# Values estimated by a neural network (not first-principles results)

SbAsO4 (space group P2_1/m), N on the Sb site, in the growth limit that most favours this defect by ML-r2SCAN+rVV10 with HSE06 band edges (remark: further charges may be stable) → formation energy at the VBM for charge state -1 6.3 eV
Ag2CdGeTe3Se (space group Cm), Mg on the Cd site, in the growth limit that most favours this defect by ML-r2SCAN+rVV10 with HSE06 band edges (remark: further charges may be stable) → formation energy at the VBM for charge state -1 1.7 eV
Be2GeSiN4 (space group P2_1), N interstitial, in the growth limit that most favours this defect by ML-r2SCAN with HSE06 band edges (remark: further charges may be stable) → formation energy at the VBM for charge state -1 9.1 eV
Y2CuS4 (space group Pnma), S on Cu's site, in the growth that favours it most by ML-r2SCAN with HSE06 band edges (remark: further charges may be stable) → formation energy at the VBM for charge state -1 2.1 eV
Ge8Te7Se (space group R3m), F on the Te site, in the growth limit that most favours this defect by ML-r2SCAN+rVV10 with HSE06 band edges (remark: further charges may be stable) → formation energy at the VBM for charge state -1 1.9 eV
LiHfIrSi (space group F-43m), vacancy on the Ir sublattice, in the growth limit that most favours this defect by ML-r2SCAN+rVV10 with HSE06 band edges (remark: further charges may be stable) → formation energy at the VBM for charge state -1 4.6 eV
Na3BN2 (space group P2_1/c), Pm on the Na site, in the growth limit that most favours this defect by ML-r2SCAN with HSE06 band edges (remark: further charges may be stable) → formation energy at the VBM for charge state -1 6.3 eV
HfGeO4 (space group P2_1), vacancy on the Ge sublattice, in the growth limit that most favours this defect by ML-r2SCAN with HSE06 band edges (remark: further charges may be stable) → formation energy at the VBM for charge state -1 8.6 eV
LaBi2In3Se6 (space group C2/m), Bi vacancy, in the growth that favours it most by ML-r2SCAN+rVV10 with HSE06 band edges (remark: further charges may be stable) → formation energy at the VBM for charge state -1 0.7 eV
Ta6O13(TeO3)2 (space group P6_3/m), Tm on the Te site, in the growth limit that most favours this defect by ML-r2SCAN+rVV10 with HSE06 band edges (remark: further charges may be stable) → formation energy at the VBM for charge state -1 3.6 eV
CNBr (space group R-3m), Br interstitial, in the growth limit that most favours this defect by ML-r2SCAN+rVV10 with HSE06 band edges (remark: further charges may be stable) → formation energy at the VBM for charge state -1 5.0 eV
WMoS4 (space group P-3m1), Nb on the W site, in the growth limit that most favours this defect by ML-r2SCAN+rVV10 with HSE06 band edges (remark: further charges may be stable) → formation energy at the VBM for charge state -1 0.3 eV